Surrogate-model predictions

formula, system, method, remark, transition level above valence band (-3/-5) [eV]
monoclinic hafnia, P-Cd pair (P_Hf–Cd_Hf), ML-HSE06, shallow levels aren't counted, 5.48